Formula & Space group & Functional & Vibrational free energy (200 K) [meV/atom] \\
\hline
tetragonal Nb₂NiPtSn₂ & No. 122 & ML-r²SCAN & 10 \\